Machine-learning estimates, not calculations

{"formula": "Ba₅Sb₄(100) [Cmce] covered by ThRh₃(100) [Pm3̄m]", "xc": "ML-r²SCAN+rVV10", "remark": "this method failed a lab check: work of separation", "work of separation W_sep [J m⁻²]": 2.85}
{"formula": "I-42d CuAlTe2(110) on Fm-3m Mg2Sn(110)", "xc": "ML-r²SCAN+rVV10", "work of separation W_sep [J m⁻²]": 0.6}
{"formula": "TiSe₂(0001) [P3̄m1] covered by Ni₃N(112̄1) [P6₃22]", "xc": "ML-r²SCAN+rVV10", "work of separation W_sep [J m⁻²]": 1.33}
{"formula": "P42/mnm CrO2(100) on P63/mmc Li3As(10-11)", "xc": "ML-r²SCAN+rVV10", "remark": "this method failed a lab check: work of separation", "work of separation W_sep [J m⁻²]": 1.63}
{"formula": "Nb(100) [Im3̄m] covered by Nb₃Si(100) [P4₂/n]", "xc": "ML-r²SCAN+rVV10", "work of separation W_sep [J m⁻²]": 4.09}
{"formula": "ZrO₂(111) [Fm3̄m] covered by IrO₂(110) [P4₂/mnm]", "xc": "ML-r²SCAN+rVV10", "remark": "this method failed a lab check: work of separation", "work of separation W_sep [J m⁻²]": 1.85}
{"formula": "GeS(001) [Pnma] covered by HfSiS(001) [P4/nmm]", "xc": "ML-r²SCAN+rVV10", "remark": "this method failed a lab check: work of separation", "work of separation W_sep [J m⁻²]": 0.47}
{"formula": "MoP₂(010) [Cmc2₁] covered by TiTc(100) [Pm3̄m]", "xc": "ML-r²SCAN+rVV10", "work of separation W_sep [J m⁻²]": 4.45}
{"formula": "InGa₃N₄(010) [Cm] [wurtzite (11-20)] covered by HfH₂(101) [I4/mmm]", "xc": "ML-r²SCAN+rVV10", "remark": "this method failed a lab check: work of separation", "work of separation W_sep [J m⁻²]": 2.37}
{"formula": "RbNdSe₂(0001) [R3̄m] covered by RbSmSe₂(0001) [R3̄m]", "xc": "ML-r²SCAN+rVV10", "work of separation W_sep [J m⁻²]": 1.09}
{"formula": "KCl(110) [Fm3̄m] covered by ZrN(100) [Fm3̄m]", "xc": "ML-r²SCAN+rVV10", "remark": "this method failed a lab check: work of separation", "work of separation W_sep [J m⁻²]": 0.45}
{"formula": "Ir(111)/LiTaO₃(101̄0) interface", "xc": "ML-r²SCAN+rVV10", "remark": "this method failed a lab check: a work of adhesion's change between two substrates", "work of separation W_sep [J m⁻²]": 1.4}
{"formula": "PmPo(100) [Fm3̄m] covered by MoB(001) [I4₁/amd]", "xc": "ML-r²SCAN+rVV10", "work of separation W_sep [J m⁻²]": 2.14}
{"formula": "PbClF(001) [P4/nmm] covered by Mo₂N(100) [I4₁/amd]", "xc": "ML-r²SCAN+rVV10", "remark": "this method failed a lab check: work of separation", "work of separation W_sep [J m⁻²]": 0.77}
{"formula": "V₂GaC(0001) [P6₃/mmc] covered by Pd₅B₂(201) [C2/c]", "xc": "ML-r²SCAN+rVV10", "work of separation W_sep [J m⁻²]": 4.61}
{"formula": "PrSF(001) [P4/nmm] covered by TbTe(100) [Fm3̄m]", "xc": "ML-r²SCAN+rVV10", "remark": "this method failed a lab check: work of separation", "work of separation W_sep [J m⁻²]": 0.7}
{"formula": "BeTe(110) [F4̄3m] covered by W(110) [Im3̄m]", "xc": "ML-r²SCAN+rVV10", "remark": "this method failed a lab check: work of separation", "work of separation W_sep [J m⁻²]": 2.16}
{"formula": "P63/mmc NbSe2(0001) on I41/amd YVO4(110)", "xc": "ML-r²SCAN+rVV10", "remark": "this method failed a lab check: work of separation", "work of separation W_sep [J m⁻²]": 0.36}
{"formula": "Fd-3m ZrW2(111) on P6/mmm NdGa2(0001)", "xc": "ML-r²SCAN+rVV10", "work of separation W_sep [J m⁻²]": 3.89}
{"formula": "LaCuOS(001) [P4/nmm] covered by GaP(110) [F4̄3m]", "xc": "ML-r²SCAN+rVV10", "work of separation W_sep [J m⁻²]": 0.98}
{"formula": "IrO₂(110) [P4₂/mnm] covered by CoSn₂(101) [I4/mcm]", "xc": "ML-r²SCAN+rVV10", "work of separation W_sep [J m⁻²]": 2.08}
{"formula": "Cmc21 Gd3GaO6(110) on P-3m1 CaCd2Sb2(10-11)", "xc": "ML-r²SCAN+rVV10", "work of separation W_sep [J m⁻²]": 0.69}
{"formula": "Ca₂AsI(0001) [R3̄m] covered by SbI₃(0001) [R3̄]", "xc": "ML-r²SCAN+rVV10", "work of separation W_sep [J m⁻²]": 0.15}
{"formula": "AgGaS₂(101) [I4̄2d] covered by SrHCl(001) [P4/nmm]", "xc": "ML-r²SCAN+rVV10", "work of separation W_sep [J m⁻²]": 0.25}